compound & symmetry & system & theory & remark & result \\
\hline
Ce2YH6 & R-3m & - & ML-r2SCAN & - & estimated bandgap 0.00 eV \\
Ba3MgSb2S9 & P63/mmc & (11-20) surface & ML-r2SCAN+rVV10 & - & ionization potential 5.36 eV \\
Ti10ON10 & P4/mmm & (210) surface & ML-r2SCAN & - & surface energy 1.71 J/m^2 \\
BaWO$_{4}$(001) covered by Xe(100) & - & - & ML-r2SCAN+rVV10 & this method failed a lab check & work of separation (WoS) 0.20 J/m^2 \\
bilayer La$_{2}$Cl$_{5}$ & - & - & ML-r2SCAN+rVV10 & this method failed a lab check & reversible work of separation per unit interface area 0.240 J/m^2 \\
K$_{3}$Zn$_{7}$TlGe$_{6}$Sb$_{10}$ & R3c & temperature: 300 & ML-r2SCAN & - & mean κ$_{lat}$ at 300 K with no phonon–isotope scattering (r2SCAN phonon BTE) 0.51 W m⁻¹ K⁻¹ \\
Ni$_{3}$Zn$_{3}$WO$_{6}$(PO$_{4}$)$_{2}$ & P321 & - & ML-r2SCAN & - & G 40.9 GPa \\
AlCuO$_{2}$ & Pmmn & (011) slab & ML-r2SCAN+U+rVV10 & - & ionization potential 5.08 eV \\